monoclinic K2Fe2O3 [P2_1/c] / ML-r2SCAN, quasi-harmonic to first order / mean linear thermal expansion at 300 K by r2SCAN: 16.7 10⁻⁶/K
cubic AgZn3 [Pm-3m] / ML-r²SCAN / mean linear thermal expansion at 300 K: 24.8 ppm/K
hexagonal ErLu2Zr2Si5 [P-6] / ML-r2SCAN, quasi-harmonic to first order / mean linear thermal expansion at 300 K by r2SCAN: 8.9 10⁻⁶/K
CaTi2O5 [Cmcm] / ML-r2SCAN, quasi-harmonic to first order / mean linear thermal expansion at 300 K by r2SCAN: 7.2 10⁻⁶/K
trigonal Ga2Ta [P-3m1] / ML-r²SCAN / mean linear thermal expansion at 300 K: 12.1 ppm/K
rhombohedral SnRu2Se4 [R-3m] / ML-r2SCAN+rVV10 / mean linear thermal expansion at 300 K: 10.8 ppm/K
cubic Th6Zn23 [Fm-3m] / ML-r2SCAN, quasi-harmonic to first order / mean linear thermal expansion at 300 K by r2SCAN: 16.1 10⁻⁶/K
cubic Ba21Ca3Ag8Pb8 [Pm-3m] / ML-r2SCAN, quasi-harmonic to first order / mean linear thermal expansion at 300 K by r2SCAN: 20.3 10⁻⁶/K